Surrogate-model predictions

1. c-Si, substitutional selenium dopant neighboring an iron interstitial: ML-estimated HSE06 binding energy (positive if they attract) (between neutral defects) 0.57 eV
2. CuAu-I ordered InGaAs₂ (space group No. 115), beryllium atom occupying an indium lattice site neighboring a zinc atom occupying an indium lattice site, chemically ordered alloy: ML-predicted HSE06 binding energy (positive if they attract) (Be_In(-1) + Zn_In(-1) → Be_In–Zn_In(-2)) -0.32 eV